Machine-learning estimates, not calculations

[ML-predicted r2SCAN+rVV10] tetragonal NbAs(103) deposited on rhombohedral PtCoO2(01-12): ideal work of separation = 1.65 J/m^2
[ML-predicted r2SCAN+rVV10] hexagonal PtSb(10-11) deposited on monoclinic MoTe2(001): ideal work of separation = 1.02 J/m^2
[ML-predicted r2SCAN+rVV10] cubic Sc3InN(100) deposited on cubic TiTc(110): ideal work of separation = 3.42 J/m^2
[ML-predicted r2SCAN+rVV10] cubic PaAs(100) deposited on cubic SiC2N4(100) (remark: this method failed a lab check: work of separation): ideal work of separation = 1.82 J/m^2
[ML-predicted r2SCAN+rVV10] Ca(001) in contact with ilmenite-structured ZnTiO3(0001) (remark: this method failed a lab check: a work of adhesion's change between two substrates): ideal work of separation = 2.13 J/m^2
[ML-predicted r2SCAN+rVV10] orthorhombic InS(010) deposited on tetragonal InGaP2(100) [zincblende (110)]: ideal work of separation = 1.21 J/m^2
[ML-predicted r2SCAN+rVV10] cubic Co2MnSn(100) deposited on cubic Co2FeAl(100): ideal work of separation = 5.69 J/m^2
[ML-predicted r2SCAN+rVV10] cubic ZrW2(111) deposited on hexagonal YCo5(11-21): ideal work of separation = 4.8 J/m^2
[ML-predicted r2SCAN+rVV10] Pmmn CuTe(001) on P3121 BaZnO2(10-10) (remark: this method failed a lab check: work of separation): ideal work of separation = 0.35 J/m^2
[ML-predicted r2SCAN+rVV10] orthorhombic Ni2Ge(001) deposited on hexagonal Dy(10-11): ideal work of separation = 3.67 J/m^2
[ML-predicted r2SCAN+rVV10] Cmcm TiSi2(010) on Fm-3m NdTe(100): ideal work of separation = 1.76 J/m^2
[ML-predicted r2SCAN+rVV10] cubic GeTe(100) deposited on tetragonal NiF2(100): ideal work of separation = 0.36 J/m^2
[ML-predicted r2SCAN+rVV10] rhombohedral LiPb(01-12) deposited on cubic Mo3Si(110): ideal work of separation = 2.4 J/m^2
[ML-predicted r2SCAN+rVV10] La(001) on NaCl(110) (rock salt structure) (remark: this method failed a lab check: a work of adhesion's change between two substrates): ideal work of separation = 0.59 J/m^2
[ML-predicted r2SCAN+rVV10] cubic Ag(111) deposited on hexagonal PrBr3(10-10) (remark: this method failed a lab check: work of separation): ideal work of separation = 0.36 J/m^2
[ML-predicted r2SCAN+rVV10] tetragonal Hf5Te4(110) deposited on cubic Cu3Au(100): ideal work of separation = 1.84 J/m^2